ML estimates (not first-principles results).

1. NaYO2 [Pnma]: ML-r2SCAN+rVV10 magnetic moment 0.000 Bohr magnetons per atom
2. Ba<sub>3</sub>Nb<sub>2</sub>ZnCdO<sub>10</sub> [P-3m1]: ML-r2SCAN shifted to the HSE06 gap long-wavelength Δn 0.0200
3. TiAl<sub>6</sub>Fe<sub>3</sub>Si<sub>2</sub>W<sub>24</sub> [I-4m2]: ML-DFT (r2SCAN) interband imaginary permittivity ε″ at 1 eV 46.4
4. LaFe<sub>10</sub>Ga<sub>3</sub>C [Fmm2]: ML-DFT (r2SCAN) maximum on-site magnetic moment 2.75 Bohr magnetons
5. ordered Mg<sub>0.25</sub>Cd<sub>0.75</sub>Te<sub>2</sub> [R-3]: ML-r2SCAN+rVV10 minimum lattice thermal conductivity κ<sub>min</sub> 0.394 W m-1 K-1
6. SrCaTi2O6 [Pmn21], at 300 K: ML-DFT (r2SCAN) anharmonic linewidth/frequency (heat-capacity-weighted, %) 4.70
7. Cs2PaI2Cl4 [C2/m]: ML-hybrid DFT (HSE06) estimated smallest direct gap 3.21 eV
8. Al8In8GaFe4Pt [P-6]: ML-DFT (r2SCAN) energy advantage of parallel spin alignment over the best alternative arrangement -49 meV per magnetic atom
9. AgCuSrSiSe<sub>4</sub> [P-1]: ML-DFT (r2SCAN) phonon free energy at 1000 K -463 meV atom⁻¹
10. Ca<sub>4</sub>O<sub>3</sub>F<sub>5</sub> [Cmcm]: ML-r2SCAN+U and HSE06 total infrared absorption intensity 3921 km/mol
11. Ir<sub>5</sub>PdZn<sub>4</sub> [P4/mmm]: ML-DFT (r2SCAN) DOS at E<sub>F</sub> 0.74 per eV per atom
12. tetragonal BaTe<sub>3</sub>(001)/cubic Si(110) interface, fit 4: ML-r2SCAN+rVV10 with HSE06 band edges conduction-band offset (BaTe<sub>3</sub> minus Si) -0.15 eV
13. Pm-3m Pd3Sn(100) on P4/nmm NdOBr(001): ML-r2SCAN+rVV10 shortest nearest-neighbour distance across the interface 2.71 Å
14. PdPt<sub>3</sub>Cl<sub>4</sub>F<sub>12</sub> [I222]: ML-DFT (r2SCAN) maximum g<sub>33</sub> over all directions 66 mV m/N
15. Ca<sub>3</sub>BAs<sub>2</sub>N [R3]: ML-DFT (r2SCAN) B/G 1.77
16. KNa<sub>2</sub>(SH)<sub>3</sub> [P2<sub>1</sub>/m]: ML-r2SCAN shifted to the HSE06 gap ideal PCE at 0.5 μm absorber thickness (direct transitions only) 0.0 %